# Surrogate-model predictions for known or invented materials

When wurtz-stannite GaCd₂AgS₄ is calculated with ML-r2SCAN, the absolute value of the hydrostatic piezoelectric charge coefficient is 0.56 pC/N.
We ran ML-r2SCAN on HfZnN₂ (P3m1, trigonal) and found that its absolute value of the hydrostatic piezoelectric charge coefficient is 0.82 pC/N.
When Tc₃Sr₄GeSe₂O₁₀ (P2₁2₁2₁, orthorhombic) is calculated with ML-r2SCAN, the absolute value of the hydrostatic piezoelectric charge coefficient is 0.00 pC/N.
We ran ML-r²SCAN+U and HSE06 on SnGa₂NiO₆ (P1, triclinic) and found that its absolute value of the hydrostatic piezoelectric charge coefficient is 2.82 pC/N.
We ran ML-r²SCAN+rVV10 and r²SCAN on YZn₂AgTe₄ (I4̄2m, tetragonal) and found that its absolute value of the hydrostatic piezoelectric charge coefficient is 0.00 pC/N.
We ran ML-r²SCAN+rVV10 and r²SCAN on KTaTe₂Au₂Se₂ (Ama2, orthorhombic) and found that its absolute value of the hydrostatic piezoelectric charge coefficient is 2.78 pC/N.
When MnAl35ON35 (P3m1) is calculated with ML-PBEsol+U, the absolute value of the hydrostatic piezoelectric charge coefficient is 0.07 pC/N.
When Ag₁₂Nb₂Te₂As₄S₁₇ (Pna2₁, orthorhombic) is calculated with ML-r²SCAN+rVV10 and r²SCAN, the absolute value of the hydrostatic piezoelectric charge coefficient is 2.62 pC/N.
We ran ML-r2SCAN on Bi₂OSe₂ (Cmc2₁, orthorhombic) and found that its absolute value of the hydrostatic piezoelectric charge coefficient is 18.62 pC/N.
When V₃O₄F₂ (Pmn2₁, orthorhombic) is calculated with ML-PBEsol+U, the absolute value of the hydrostatic piezoelectric charge coefficient is 0.80 pC/N.
We ran ML-r²SCAN+rVV10 and HSE06 on Sr₄OCl₆ (P6₃mc, hexagonal) and found that its absolute value of the hydrostatic piezoelectric charge coefficient is 1.10 pC/N.
When ScLaO₃ (R3c, rhombohedral) is calculated with ML-r2SCAN, the absolute value of the hydrostatic piezoelectric charge coefficient is 11.15 pC/N.
When AlHgLa₃S₇ (P4̄m2, tetragonal) is calculated with ML-r²SCAN and HSE06, the absolute value of the hydrostatic piezoelectric charge coefficient is 4.52 pC/N.
We ran ML-r2SCAN on VTaSrO₆ (P3, trigonal) and found that its absolute value of the hydrostatic piezoelectric charge coefficient is 2.78 pC/N.
When Ca₃Sb₄O₆H₆ (R3, rhombohedral) is calculated with ML-r²SCAN+U and HSE06, the absolute value of the hydrostatic piezoelectric charge coefficient is 3.62 pC/N.
When K4Be3(PO4)3Cl (P-43n) is calculated with ML-r2SCAN, the absolute value of the hydrostatic piezoelectric charge coefficient is 0.00 pC/N.